Learned estimates of DFT results for possibly hypothetical materials (not calculations):

When YAu5 (space group Cmmm) is calculated with ML-DFT-r2SCAN, the Q_LSP (−ε′/ε″) at 633 nm is 0.7.

We ran ML-DFT-r2SCAN on Dy2Sc2Zn27Ge2 (space group P4/mmm) and found that its Q_LSP (−ε′/ε″) at 633 nm is 0.1.

When Mg4MnPd2 (space group R-3m) is calculated with ML-DFT-r2SCAN, the Q_LSP (−ε′/ε″) at 633 nm is 0.9.

When La2Ta4Nb6IrPdAu (space group I4mm) is calculated with ML-DFT-r2SCAN, the Q_LSP (−ε′/ε″) at 633 nm is 0.2.

When Y3RhGe2 (space group Pnma, #62) is calculated with ML-DFT-r2SCAN, the Q_LSP (−ε′/ε″) at 633 nm is 0.0.

We ran ML-r2SCAN+rVV10 on Sc3Pt7P4 (space group C2/m, #12) and found that its Q_LSP (−ε′/ε″) at 633 nm is 0.0.

When SrPt2In2 (space group P4/nmm, #129) is calculated with ML-DFT-r2SCAN, the Q_LSP (−ε′/ε″) at 633 nm is 0.8.

When LaMg14Si (space group Amm2, #38) is calculated with ML-DFT-r2SCAN, the Q_LSP (−ε′/ε″) at 633 nm is 1.4.

When HfAu2Zn (space group P4/mmm, #123) is calculated with ML-DFT-r2SCAN, the Q_LSP (−ε′/ε″) at 633 nm is 0.5.

When TbCr2Si2 (space group I4/mmm, #139) is calculated with ML-DFT-r2SCAN, the Q_LSP (−ε′/ε″) at 633 nm is 0.0.

We ran ML-DFT-r2SCAN on Y3Sc7Sn8Pt2 (space group P-1) and found that its Q_LSP (−ε′/ε″) at 633 nm is 0.0.

We ran ML-DFT-r2SCAN on Ba6Ti7Nb9O42 (space group Cm, #8) and found that its Q_LSP (−ε′/ε″) at 633 nm is 0.0.